Neural-network predictions for known or invented materials (not calculations).

Al0.9375Ga0.0625As/In0.25Al0.625Ga0.125As on GaAs(001) by ML-HSE06+SOC (remark: this method failed a lab check) -> E$_c$(In$_{0.25}$Al$_{0.625}$Ga$_{0.125}$As) - E$_c$(Al$_{0.9375}$Ga$_{0.0625}$As) 0.1 eV
YB$_2$ (11-20) contact on Si$_2$CN$_4$ (100) by ML-r2SCAN+rVV10 with HSE06 band edges (remark: this method failed a lab check) -> electron barrier height 2.7 eV
Li$_2$In$_{14}$Si$_8$Ge$_7$N$_{30}$ (I-4, no. 82), $\mathrm{Va_{N}}$ by ML-r2SCAN with HSE06 band edges (remark: further charges may be stable) -> (-/0) thermodynamic transition level above the valence band edge 1.2 eV
TiO$_2$ (titanium dioxide) (Pbca, no. 61), (0 0 1) surface plane by ML-r2SCAN meta-GGA -> ionisation energy 7.8 eV
hafnium silicon titanium aluminum oxide glass (Si/(Hf+Si+Ti+Al) = 0.24, Ti/(Hf+Si+Ti+Al) = 0.14, Al/(Hf+Si+Ti+Al) = 0.14) by ML-r2SCAN meta-GGA (remark: a learned potential made the glass) -> ε(0) 13
YTlSi$_2$S$_5$ (P6$_3$/mmc, no. 194), (0001) surface plane, from the bulk band edges by ML-HSE06 hybrid DFT -> ionisation energy 5.8 eV
CaHfO$_3$/SrSnO$_3$ heterojunction on KTaO$_3$(001) by an ML model of a dielectric-dependent hybrid+SOC (remark: this method failed a lab check) -> E$_c$(SrSnO$_3$) - E$_c$(CaHfO$_3$) -2.5 eV
P-4m2 AlInAs2(100) [zincblende (110)] on F-43m LiAlGe(110) by ML-r2SCAN+rVV10 with HSE06 band edges -> E$_v$(AlInAs$_2$) - E$_v$(LiAlGe) -1.0 eV
TaO$_2$ (100) contact on Ag$_2$BaSnS$_4$ (100) by ML-r2SCAN+rVV10 with HSE06 band edges (remark: this method failed a lab check) -> electron barrier height 0.6 eV
Ba$_{11}$Ga$_9$C$_{60}$ (Cm, no. 8) by ML-r2SCAN+rVV10 -> modulus of rigidity (G) 57 GPa
AlTl/HfSiO$_4$, with 4.5 interfacial O atoms per nm² by ML-r2SCAN meta-GGA (remark: a learned potential made the glass) -> work per unit area to separate the interface without relaxation 1.7 J/m^2
La$_9$InGe$_3$S$_{21}$ (P2$_1$, no. 4) by ML-r2SCAN meta-GGA -> electronic dielectric permittivity ε$_{el}$ (r2SCAN meta-GGA) 6.5
P4/nmm WO3(001) on Fm-3m MgO(100) by ML-r2SCAN+rVV10 (remark: this method failed a lab check) -> interface separation energy 0.4 J/m^2
CaRh2Ba10 (Fmmm), Ba and Rh on each other's sites, charge: 0 by ML-r2SCAN meta-GGA -> formation energy of a pair of neighbouring anti-site defects 2.2 eV
BeTe (001) covered by Y$_5$Si$_3$ by ML-r2SCAN with HSE06 band edges (remark: this method failed a lab check) -> electron barrier height 1.1 eV
Cs$_2$Ni(NO$_3$)$_4$ (P-1, no. 2) by ML-r2SCAN+U+rVV10 -> formation energy per atom -0.9 eV/atom
amorphous Ge23Sb43Se34 by ML-r2SCAN meta-GGA (remark: a learned potential made the glass) -> ε(0) 30
Ag$_3$Mg$_2$F$_7$ (I4/mmm, no. 139) by ML-r2SCAN meta-GGA -> electron effective mass 0.5 m_0
NaGe4N4 (I4/mmm) by ML-DFT (PBEsol) -> modulus of rigidity (G) 54 GPa
1L phosphorene in contact with PdTe$_2$ by ML-r2SCAN+rVV10 -> energy per unit area to separate the interface into unrelaxed slabs 0.3 J/m^2
AgS$_2$Cl in bilayer form by ML-r2SCAN+rVV10 (remark: this method failed a lab check) -> separation work 0.29 J/m^2
GaAs0.75P0.25/AlAs on In0.375Al0.625As(001) by ML-HSE06+SOC (remark: this method failed a lab check) -> E$_v$(GaAs$_{0.75}$P$_{0.25}$) - E$_v$(AlAs) 0.5 eV
amorphous Si96P4 oxynitride with 28% N by ML-r2SCAN+rVV10 (remark: a learned potential made the glass) -> modulus of elasticity 111 GPa
Ru (0001) on LiNbO$_3$ (11−20) by ML-r2SCAN+rVV10 (remark: this method failed a lab check) -> work of interfacial separation per unit area 1.6 J/m^2
I4/m Nb5Te4(100) on P-421c Pd4Se(100) by ML-r2SCAN+rVV10 (remark: this method failed a lab check) -> interface separation energy 1.9 J/m^2
ScBe$_2$Sn$_2$P (Pm, no. 6) by ML-r2SCAN meta-GGA -> plasma frequency ω$_p$ 3.9 eV
HfTa5Nb6 (Immm), (001) surface by ML-RPBE -> RPBE adsorption energy of H -0.9 eV
Mo$_3$Cu (Pm-3n, no. 223), (3 1 0) surface plane by ML-r2SCAN meta-GGA -> WF 4.3 eV
Cu$_2$CdCSe$_4$ (Pmn2$_1$, no. 31), temperature: 300 by ML-r2SCAN+rVV10 -> average LTC at 300 K excluding isotope scattering, from r2SCAN Boltzmann transport calculations 1.8 W/(m·K)
Sr3Al3N5 (Pmm2) by ML-r2SCAN meta-GGA (remark: without LO-TO splitting) -> ω$_{max}$(Γ) 804 1/cm
ReRuB$_2$ (P-6m2, no. 187) by ML-r2SCAN meta-GGA -> modulus of rigidity (G) 207 GPa
C$_{17}$H$_{16}$OS (P-1, no. 2) by ML-r2SCAN+rVV10 -> electron effective mass 6 m_0